Estimates, from a fitted model

# ML-estimated lattice parameter a [nm]; ML-estimated thermal conductivity [W/(cm K)]
cubic Li15Pb4 [I-43d] = 0.783 0.113
hexagonal DyRbSe2 [P63/mmc] = 0.4182 0.0203
SrDyFeNiO5 [P4mm] = 0.3841 0.0355
hexagonal TmRh0.8Pd0.2Sn [P-62m] = 0.801 0.099
Ge0.62Sn0.38Sb4S7 [P-3m1] = 0.5117 0.0085
tetragonal Pr0.11Zr1.89Sb [I4/mmm] = 0.832 0.050
cubic Pt0.975Mn1.029Fe0.021Te0.975 [F-43m] = 0.643 0.0202
tetragonal HfTeTm [I4/mmm] = 0.4101 0.100